Estimates from a network trained on simulations.

Compound; Symmetry; Functional; Result
La₃AsO₇; Cmcm, no. 63; ML-DFT-r2SCAN; elastic constant (C12) 96 GPa
YSc; Cccm, no. 66; ML-DFT-r2SCAN; interband ε2 (5 eV) 3.92
InMgAl₃Te₃S₄; P3̄m1, no. 164; ML-HSE06+D3; predicted least direct gap 2.28 eV
YCu₂BiPd₇; Amm2, no. 38; ML-DFT-r2SCAN; Poisson ratio 0.370